rubidium trifluoromethoxide (P21/c) | ML-r2SCAN meta-GGA | electronic permittivity by r2SCAN 1.95
Sr2BiOsO6 (C2/m) | ML-r2SCAN meta-GGA | electronic permittivity 6.71